Estimates for ideal, clean interfaces

ML-r2SCAN+rVV10 run on orthorhombic CaH2(001) with a hexagonal Ti2AlC(0001) overlayer (remark: this method failed a lab check: work of separation) finished: ideal work of separation = 1.77 J/m2
ML-r2SCAN+rVV10 run on rhombohedral La4Ti3O12(01-12) with a cubic LaRh2(111) overlayer (remark: this method failed a lab check: work of separation) finished: ideal work of separation = 2.35 J/m2
ML-r2SCAN+rVV10 run on Hf(0001) on top of β-gallia-structured Ga2O3(100) (remark: this method failed a lab check: a work of adhesion's change between two substrates) finished: ideal work of separation = 2.16 J/m2
ML-r2SCAN+rVV10 run on cubic V3Ge(100) with a rhombohedral LiPb(10-11) overlayer finished: ideal work of separation = 2.1 J/m2
ML-r2SCAN+rVV10 run on perovskite KTaO3(110) with a pyrite-type CuS2(110) overlayer (remark: this method failed a lab check: work of separation) finished: ideal work of separation = 1.03 J/m2
ML-r2SCAN+rVV10 run on Zn(0001) on top of Hf-terminated SrHfO3(101) (remark: this method failed a lab check: a work of adhesion's change between two substrates) finished: ideal work of separation = 0.83 J/m2
ML-r2SCAN+rVV10 run on I4/m Zr5Te4(110) on Imm2 SrSi6N8(010) (remark: this method failed a lab check: work of separation) finished: ideal work of separation = 1.3 J/m2
ML-r2SCAN+rVV10 run on Os(0001) on Ti-ended Ti3SiC2(0001) (312 MAX structure) (remark: this method has passed no lab check, and failed one on pairs that react) finished: ideal work of separation = 5.7 J/m2
ML-r2SCAN+rVV10 run on rock-salt MgO(100) with an orthorhombic Rb2S3(010) overlayer finished: ideal work of separation = 0.4 J/m2
ML-r2SCAN+rVV10 run on P-6m2 WC(10-11) on P63mc ZnO(11-20) (remark: this method failed a lab check: work of separation) finished: ideal work of separation = 3.07 J/m2
ML-r2SCAN+rVV10 run on Zn(0001) on top of PbO(001) (remark: this method failed a lab check: a work of adhesion's change between two substrates) finished: ideal work of separation = 0.35 J/m2
ML-r2SCAN+rVV10 run on Fm-3m Co2MnSi(110) on Cmcm YGe(111) finished: ideal work of separation = 2.65 J/m2
ML-r2SCAN+rVV10 run on cubic GaN(110) with a cubic HoTl(110) overlayer (remark: this method failed a lab check: work of separation) finished: ideal work of separation = 2.16 J/m2
ML-r2SCAN+rVV10 run on tetragonal ZrH2(101) with a hexagonal PtSb(10-11) overlayer finished: ideal work of separation = 2.18 J/m2
ML-r2SCAN+rVV10 run on hexagonal PdTe(0001) with an α-Al(100) overlayer finished: ideal work of separation = 2.99 J/m2
ML-r2SCAN+rVV10 run on cubic Fe3O4(110) with a face-centered cubic Ag(111) overlayer finished: ideal work of separation = 1.23 J/m2